Machine-learning estimates, not calculations

[surrogate HSE06] 4H-SiC, Bi_Si substitution paired with a Fe atom at an interstitial site: E_B (neutral) = 0.74 eV